Estimates for ideal, clean interfaces

Fm-3m Rh(100) on P6/mmm SrAg5(0001) was studied in ML-predicted r2SCAN+rVV10, where its work of separation (WoS) equals 3.15 J/m².
Within ML-predicted r2SCAN+rVV10, hexagonal Nb₂GaC(0001)/cubic CdF₂(110) (remark: this method failed a lab check: work of separation) is found to have a work of separation (WoS) of 2.76 J/m².
Within ML-predicted r2SCAN+rVV10, orthorhombic Pt₂Ge₃(100)/hexagonal GaN(101̄0) (remark: this method failed a lab check: work of separation) is found to have a work of separation (WoS) of 1.94 J/m².
Within ML-predicted r2SCAN+rVV10, cubic Co₂MnGa(110)/rhombohedral B(112̄0) (remark: this method failed a lab check: work of separation) is found to have a work of separation (WoS) of 3.43 J/m².